# Machine-learning estimates for known or invented materials (not calculations)

ML-r2SCAN run on (010)-oriented WAl2N4 surface (No. 7) finished: E_surf = 1.87 J/m²
ML-r2SCAN run on RhDyBa3O6 (No. 167) finished: electron effective mass = 3.7 m0
ML-r2SCAN run on CuRh2S4 (Imm2) (remark: without LO-TO splitting) finished: ω_max(Γ) = 396 cm-1
ML-r2SCAN+rVV10 with HSE06 band edges run on antimonene monolayer contacted by Pt(110) (remark: this method failed a lab check) finished: barrier height ΦBn = 0.96 eV
ML-r2SCAN run on SrMg5Sb4 (C2) finished: hole effective mass mh* = 0.43 m0
ML-r2SCAN+rVV10 with HSE06 band edges run on BeMgSe2 (No. 122), Se_Be defect (remark: further charges may be stable) finished: donor level (+1/0) above Ev = 0.93 eV
ML-r2SCAN run on Tm3Zr (P21/m) (remark: without LO-TO splitting) finished: ω_max(Γ) = 156 cm-1
ML-r2SCAN run on V10Tl5O27F (No. 6) finished: high-frequency dielectric constant ε∞ (r2SCAN) = 4.54
ML-r2SCAN+rVV10 run on Fm-3m Xe(100)/C2/m Sr2Ru3O10(100) interface (remark: this method failed a lab check) finished: work per unit area to separate the interface into two free surfaces = 0.17 J/m²
ML-r2SCAN run on amorphous Si0.64La0.29Sr0.07O1.785 (remark: a learned potential made the glass) finished: low-frequency dielectric constant = 10.0
ML-r2SCAN+rVV10 run on amorphous silicon boron aluminum oxynitride (B/(Si+B+Al) = 0.15, Al/(Si+B+Al) = 0.09, N/(N+O) = 0.17) (remark: a learned potential made the glass) finished: Young's modulus E = 83 GPa
ML-r2SCAN run on molybdenum (Mo) (No. 229), dilute limit of Ge doping finished: E_sol relative to the pure solute element = -0.04 eV